Neural-network predictions for real and hypothetical materials (not simulated directly):

* NaBiSe2 in C2/c: ML-r2SCAN polaron binding energy Ep (holes) 25.9 meV
* ordered Si0.25Ge0.75Te2 in R-3: ML-r2SCAN+rVV10 and r2SCAN polaron binding energy Ep (holes) 7.7 meV
* As2CaSrZn in Cmc2_1: ML-r2SCAN+rVV10 and r2SCAN polaron binding energy Ep (holes) 19.8 meV
* RbIn3Cr2O8(OH)6 in R-3m: ML-r2SCAN polaron binding energy Ep (holes) 212 meV